# Properties predicted by machine learning for possibly hypothetical materials (not first-principles results)

C₁₅H₁₈N₂O (010) [P-1] by ML-r2SCAN+rVV10 => energy of occupied surface states above the valence band maximum 0.169 eV
Rb₉Ba₅In₇As₈P₆ (010) [Pc] by ML-r2SCAN+rVV10 => energy of occupied surface states above the valence band maximum 0.227 eV
RaNb₂O₆ (10-10) [P-31m] by ML-r2SCAN => energy of occupied surface states above the valence band maximum 0.187 eV
Ti₁₅SiO₃₂ (111) [P1] by ML-r2SCAN+U => energy of occupied surface states above the valence band maximum 0.196 eV
BaS3 [P-421m], (100) surface by ML-r2SCAN => energy of occupied surface states above the valence band maximum 0.328 eV
ZnGaON (100) [Pca2₁] by ML-r2SCAN => energy of occupied surface states above the valence band maximum 0.248 eV
ZrVO₄ (010) [P2/c] by ML-r2SCAN+U => energy of occupied surface states above the valence band maximum 0.224 eV
InAlTe₂ (101) [I-42d] by ML-r2SCAN+rVV10 => energy of occupied surface states above the valence band maximum 0.161 eV
Sb₂O₅ (antimony pentoxide) [C2/m], (100) surface by ML-r2SCAN => energy of occupied surface states above the valence band maximum 0.452 eV
Zn₂Si₃O₈ (331) [P4₃32] by ML-r2SCAN+U => energy of occupied surface states above the valence band maximum 0.95 eV
Lu₂SnO₅ (100) [P2₁/c] by ML-r2SCAN => energy of occupied surface states above the valence band maximum 0.275 eV
Cd(O₂)₂ (010) [P2₁/c] by ML-r2SCAN => energy of occupied surface states above the valence band maximum 0.168 eV
Li₈Mg₂RhN₅ (010) [Amm2] by ML-r2SCAN => energy of occupied surface states above the valence band maximum 0.164 eV
Ra₂ZnTeO₆ (211) [Fm-3m] by ML-r2SCAN => energy of occupied surface states above the valence band maximum 0.457 eV
AgMoO2(SbO4) [P21/c], (11-1) surface by ML-r2SCAN => energy of occupied surface states above the valence band maximum 0.276 eV
BaSr₂MgSi₂O₈ (10-10) [P-3m1] by ML-r2SCAN => energy of occupied surface states above the valence band maximum 0.230 eV
TlAlSiO₄ (001) [Pnma] by ML-r2SCAN => energy of occupied surface states above the valence band maximum 0.240 eV
K₂Mn₃F₈ (100) [C2/m] by ML-r2SCAN+U => energy of occupied surface states above the valence band maximum 0.135 eV
Pb(SeO₃)₂ (001) [P2₁/c] by ML-r2SCAN => energy of occupied surface states above the valence band maximum 0.361 eV
In₂W₄O₁₅ (001) [P-1] by ML-r2SCAN => energy of occupied surface states above the valence band maximum 0.311 eV
Sr2Zr3O8 [C2/m], (20-1) surface by ML-r2SCAN => energy of occupied surface states above the valence band maximum 0.315 eV
orthorhombic La₂TiO₅ (101) by ML-r2SCAN => energy of occupied surface states above the valence band maximum 0.426 eV
AgInP₂O₇ (silver indium diphosphate) [P2₁/c], (001) surface by ML-r2SCAN => energy of occupied surface states above the valence band maximum 0.336 eV
MgCO₃ (magnesium carbonate) [R-3c], (10-14) surface by ML-r2SCAN+U => energy of occupied surface states above the valence band maximum 0.526 eV
Al₇O₃(PO₄)₅ (10-1) [C2] by ML-r2SCAN => energy of occupied surface states above the valence band maximum 0.81 eV
RbV₃O₈ (101) [P2₁/m] by ML-r2SCAN+U => energy of occupied surface states above the valence band maximum 0.425 eV
HgBe₄Te₄S (11-20) [R3m] by ML-r2SCAN => energy of occupied surface states above the valence band maximum 0.174 eV
hexagonal potassium hexafluoromanganate(IV), (10-10) surface by ML-r2SCAN+U => energy of occupied surface states above the valence band maximum 0.207 eV
GdAsO₄ (gadolinium arsenate) [I4₁/amd], (110) surface by ML-r2SCAN => energy of occupied surface states above the valence band maximum 0.395 eV
Ga₂WS₆ (001) [Pnnm] by ML-r2SCAN => energy of occupied surface states above the valence band maximum 0.199 eV
Na₃Li₈Er₃O₁₀ (11-1) [C2/c] by ML-r2SCAN => energy of occupied surface states above the valence band maximum 0.298 eV
SrGeN₂ (2-1-13) [P31m] by ML-r2SCAN => energy of occupied surface states above the valence band maximum 0.272 eV